Machine-learning estimates, not calculations

Crystal & Method & Interfacial work of separation [J m⁻²] \\
\hline
ZnGa$_{2}$S$_{4}$(100) [I$\bar{4}$] grown on PtF$_{4}$(110) [Fdd2] & surrogate r²SCAN+rVV10 & 0.84 \\